{"formula": "amorphous Si48Mg26Sr26 oxynitride with 10% N", "xc": "ML-DFT-r2SCAN", "remark": "a learned potential made the glass", "ΔE_form [eV/atom]": -2.86}
{"formula": "a-Si0.56Ti0.23Mg0.21O1.79", "xc": "ML-DFT-r2SCAN", "remark": "a learned potential made the glass", "ΔE_form [eV/atom]": -2.96}
{"formula": "a-Ga23Sb5Se11Te61", "xc": "ML-r²SCAN+D3", "remark": "a learned potential made the glass", "ΔE_form [eV/atom]": -0.17}
{"formula": "a-Si0.46Al0.45Mg0.09O1.685", "xc": "ML-DFT-r2SCAN", "remark": "a learned potential made the glass", "ΔE_form [eV/atom]": -3.00}
{"formula": "amorphous Si61Ca39 oxide", "xc": "ML-DFT-r2SCAN", "remark": "a learned potential made the glass", "ΔE_form [eV/atom]": -3.11}
{"formula": "a-Si0.64Al0.23Ti0.13O1.885", "xc": "ML-DFT-r2SCAN", "remark": "a learned potential made the glass", "ΔE_form [eV/atom]": -2.97}
{"formula": "a-Ge31S12Sb31Te26", "xc": "ML-r²SCAN+D3", "remark": "a learned potential made the glass", "ΔE_form [eV/atom]": 0.02}
{"formula": "a-Si0.72Al0.28OxNy (N/(N+O) = 0.23)", "xc": "ML-DFT-r2SCAN", "remark": "a learned potential made the glass", "ΔE_form [eV/atom]": -2.45}